# ML estimates for materials that may not exist

crystal  symmetry  theory  result
ScSnSbS5  P-1, no. 2  ML-DFT-HSE06  electronic permittivity 7.91
Zn2GeSiAs4  I-4, no. 82  ML-DFT-r2SCAN  electronic permittivity by r2SCAN 12.1
TcCCl7  P21/c, no. 14  ML-HSE06, on the structure from r²SCAN+rVV10  electronic permittivity in HSE06 3.49
Na2CoF4  P21/c, no. 14  ML-r²SCAN+U and HSE06  electronic permittivity 1.99
Nb4Si2WN2O21  Amm2, no. 38  ML-DFT-r2SCAN  electronic permittivity 3.85
Ca2CrSn2BiO9  Pc  ML-HSE06, on the structure from r²SCAN  electronic permittivity 4.50
BaURuOF10  C2, no. 5  ML-DFT-r2SCAN  electronic permittivity by r2SCAN 2.77
La3ZnAlS7  P63, no. 173  ML-DFT-HSE06  electronic permittivity 5.85
Ag2HgSiO4  C2  ML-DFT-r2SCAN  electronic permittivity 4.85
In2AlP3  I-4m2  ML-r²SCAN and r²SCAN+rVV10  electronic permittivity 8.7
CaNb2O6  Pm-3, no. 200  ML-DFT-r2SCAN  electronic permittivity 5.82
Sr2Ni3O8  P-1  ML-DFT-HSE06  electronic permittivity 5.82